Within ML-r2SCAN, a neutral vacancy on the S sublattice in Ga3CuP2S2 (space group P2_1/m) (S-rich) is found to have an energy of formation of 2.9 eV. A neutral vacancy on the S sublattice in Sn2CdCa6S9 (space group P1) (S-rich) was studied in ML-r2SCAN, where its energy of formation equals 3.4 eV. Within ML-r2SCAN, a neutral vacancy on the Ag sublattice in VAgF6 (space group Ia-3) (Ag-rich) is found to have an energy of formation of 1.5 eV. A neutral Sn vacancy in Ca6In5Sn (space group Cmmm) (Sn-rich) was studied in ML-r2SCAN, where its energy of formation equals 1.4 eV. Within ML-r2SCAN, a neutral vacancy on the Ni sublattice in InNiCa (space group P-62m) (Ni-rich) is found to have an energy of formation of 0.3 eV. A neutral S vacancy in CsBS2 (space group Immm) (S-rich) was studied in ML-r2SCAN+rVV10, where its energy of formation equals 3.5 eV. Within ML-r2SCAN, a neutral Se vacancy in Sn2Pd3Se8 (space group Pbam) (Se-rich) is found to have an energy of formation of 1.4 eV. A neutral vacancy on the Rb sublattice in NpRb3Se4 (space group P2/c) (Rb-rich) was studied in ML-r2SCAN+rVV10, where its energy of formation equals 3.3 eV. Within ML-r2SCAN, a neutral vacancy on the Ag sublattice in Sn2AgMgSiAs5 (space group P1) (Ag-rich) is found to have an energy of formation of 0.9 eV. A neutral vacancy on the W sublattice in V4Si2Ru6Pt5W (space group P2/m) (W-rich) was studied in ML-r2SCAN, where its energy of formation equals 1.6 eV. Within ML-r2SCAN, a neutral vacancy on the Tl sublattice in K3TlTe2O6 (space group P3) (Tl-rich) is found to have an energy of formation of 2.4 eV. Within ML-r2SCAN, a neutral vacancy on the Ir sublattice in Cu2Ir9Nb (space group P4/mmm) (Ir-rich) is found to have an energy of formation of 1.4 eV. Within ML-r2SCAN, a neutral Sr vacancy in Sr3CaB8O16 (space group Pba2) (Sr-rich) is found to have an energy of formation of 11.3 eV. A neutral vacancy on the Al sublattice in Al2SbAs (space group P-4m2) (Al-rich) was studied in ML-r2SCAN+rVV10, where its energy of formation equals 3.1 eV. A neutral vacancy on the Ca sublattice in CaGe6N8 (space group P2/c) (Ca-rich) was studied in ML-r2SCAN, where its energy of formation equals 7.5 eV. Within ML-r2SCAN, a neutral O vacancy in K2Al2U3TeO16 (space group P2) (O-rich) is found to have an energy of formation of 1.6 eV. A neutral vacancy on the Al sublattice in Mg2Al3PtY3 (space group P-62m) (Al-rich) was studied in ML-r2SCAN, where its energy of formation equals 2.1 eV. Within ML-r2SCAN+U, a neutral vacancy on the O sublattice in VBaO3 (space group P1) (O-rich) is found to have an energy of formation of 3.9 eV. A neutral vacancy on the O sublattice in TiSc2O5 (space group Pnma) (O-rich) was studied in ML-r2SCAN, where its energy of formation equals 5.6 eV. Within ML-r2SCAN, a neutral vacancy on the S sublattice in Hf2MgBaS6 (space group C2/m) (S-rich) is found to have an energy of formation of 4.4 eV. A neutral vacancy on the Ca sublattice in Sn5AlCa (space group R3m) (Ca-rich) was studied in ML-r2SCAN, where its energy of formation equals 2.4 eV. A neutral vacancy on the O sublattice in ReCsO4 (space group I4_1/a) (O-rich) was studied in ML-r2SCAN, where its energy of formation equals 4.2 eV. Within ML-r2SCAN+rVV10, a neutral vacancy on the Te sublattice in AlZnAsTe (space group R3m) (Te-rich) is found to have an energy of formation of 3.3 eV. Within ML-r2SCAN, a neutral vacancy on the Ga sublattice in GaCe2N (space group P6_3/mmc) (Ga-rich) is found to have an energy of formation of 1.6 eV. A neutral O vacancy in Ca2AlNbO6 (space group R3) (O-rich) was studied in ML-LDA, where its energy of formation equals 6.6 eV. A neutral vacancy on the S sublattice in Na3Ge2B3S9 (space group Immm) (S-rich) was studied in ML-r2SCAN, where its energy of formation equals 1.5 eV. Within ML-r2SCAN, a neutral vacancy on the W sublattice in WIn2N4 (space group Cmcm) (W-rich) is found to have an energy of formation of 6.9 eV. Within ML-r2SCAN, a neutral vacancy on the N sublattice in Y8P3NS4 (space group R-3m) (N-rich) is found to have an energy of formation of 4.2 eV. Within ML-r2SCAN, a neutral vacancy on the O sublattice in Ba10As2O7 (space group P2_1/c) (O-rich) is found to have an energy of formation of 6.1 eV. A neutral La vacancy in La6TeO12 (space group R-3) (La-rich) was studied in ML-r2SCAN, where its energy of formation equals 13.2 eV. A neutral vacancy on the Te sublattice in TeAs2P2O13 (space group P4_122) (Te-rich) was studied in ML-r2SCAN, where its energy of formation equals 8.1 eV. Within ML-r2SCAN, a neutral vacancy on the N sublattice in Zr4ON (space group I4_1md) (N-rich) is found to have an energy of formation of 4.0 eV.